Crystal; Symmetry; Case; Theory; Remark; Result
amorphous As10Sb17Se73; -; -; ML-r2SCAN with HSE06's shift; "a learned potential made the glass; this method failed a lab check"; predicted Tauc gap 1.30 eV
corundum-type Mg4Nb2O9; -; gallium in an interstitial position (Ga_i); an ML model of the study of a defect (r2SCAN, against HSE06's band edges, with one trapped carrier's self-interaction removed); further charges may be stable; defect's formation energy in mid-gap, under the growth that favours it 0.07 eV
Mg2NdP2; #164; -; ML-DFT (r2SCAN); -; formation energy -1.13 eV/atom
C15H9Cl3N2O4S; #2; -; ML-hybrid DFT (HSE06); -; predicted band gap 3.31 eV
GaPtZr2; #11; -; ML-DFT (r2SCAN); -; predicted band gap 0.00 eV
half-Heusler VFeSb(110) deposited on Y2O2S(0001) (P-3m1); -; -; ML-r2SCAN+rVV10; this method failed a lab check; work of separation 1.32 J/m²
Ru(10-10)/1L WSe2 contact; -; -; ML-r2SCAN+rVV10; -; unrelaxed work of separation 1.32 J/m²
Mg2TiZn; #194; -; ML-DFT (r2SCAN); -; plasma frequency 2.71 eV
P-4m2 InGaP2(112) [zincblende (110)] on I4/mmm Ca4Sb2O(001); -; -; ML-r2SCAN+rVV10 with HSE06 band edges; -; valence offset (film less substrate) -0.66 eV
NbPtTa3Te16; #3; -; ML-r2SCAN+rVV10; -; formation energy -0.34 eV/atom
Ba2OTe; #166; (10-11) facet, from the bulk band edges; ML-r2SCAN+rVV10; -; ionization potential 4.33 eV
Fm-3m NdSe(100) on Pnma PbCl2(100); -; -; ML-r2SCAN+rVV10 with HSE06 band edges; "this method failed a lab check; 4f levels left out"; electron barrier 0.52 eV
a-SiO2/a-HfO2 heterostructure with a ternary oxide interlayer of 50 cation% Ag and 50 cation% Ta; -; -; ML-DFT (r2SCAN); "a learned potential made the glass; this method failed a lab check; the HfO2 is largely crystalline"; threshold shift -0.670 V
Fr2S2SnTe; #12; -; ML-hybrid DFT (HSE06); -; predicted band gap 2.55 eV
Cs2AgYBr6; Fm-3m; -; ML-r2SCAN+rVV10; -; electron effective mass 0.63 m_e
CaGd2O6; #162; calcium diffusion via vacancies, ion charge: 2, path: the easiest; ML-HSE06 on a learned potential's paths; -; migration barrier 1.79 eV